Surrogate-model predictions for known or invented materials:

[ML-r²SCAN] Y2AgBe3Lu4 (P-4m2): plasma frequency = 2.83 eV
[ML-r²SCAN+rVV10] RuIrO5 (Pmn21): plasma frequency = 2.43 eV
[ML-r²SCAN+rVV10 with HSE06 band edges] Fm-3m PtIn2(111) on F-43m BeS(111)A, fit 2 (remark: this method failed a lab check): electron barrier = 1.91 eV
[ML-r²SCAN with HSE06 band edges] LuTaO4 (C2/c), N_O (remark: further charges may be stable): transition level above valence band (+1/0) = 1.71 eV
[ML-r²SCAN+rVV10] amorphous Sb41Te51Se8 (remark: a learned potential made the glass): density = 5.79 g/cm³
[an ML model of a dielectric-dependent hybrid + spin-orbit coupling] β-Al0.75In0.5Ga0.75O3–β-(AlxIn1−x)2O3 (x = 0.75) heterointerface, (−201) orientation, at the in-plane lattice constant of β-Al0.25Ga1.75O3 (remark: this method failed a lab check): electron barrier from the first layer into the second = 0.82 eV
[ML-DD-RSH-CAM with spin-orbit coupling] MgIn2SnAs4 (P-42m): predicted band gap = 0.68 eV
[ML-r²SCAN] LaGaGeSi (Cmcm): predicted band gap = 0.00 eV
[ML-r²SCAN] Sc4Sn3AsIr4Pd (R3m): mean linear thermal expansion at 300 K = 9.8 ppm/K
[ML-r²SCAN] (102) HoCrCoSi2 surface (P4/nmm): work function = 4.00 eV
[ML-r²SCAN] (100) Fe3Co4Ge surface (P4/mmm): work function = 4.74 eV
[ML-HSE06 + spin-orbit coupling] In0.1875Al0.375Ga0.4375As/GaAs0.1875P0.8125 on GaAs(001) (remark: this method failed a lab check): electron barrier from the first layer into the second = -0.08 eV
[ML-r²SCAN] Pd7Ca (P-1): plasma energy in r2SCAN = 3.79 eV
[ML-r²SCAN+rVV10 with HSE06 band edges] monolayer SnS2 on Zn(10-10) (remark: this method failed a lab check): electron barrier = 0.18 eV
[ML-r²SCAN] AlZn5 (Immm): phonon-limited resistivity at 300 K = 6.4 μΩ cm
[ML-r²SCAN+rVV10] Tl3MnSb2Se6 (C2/m): shear modulus = 18.2 GPa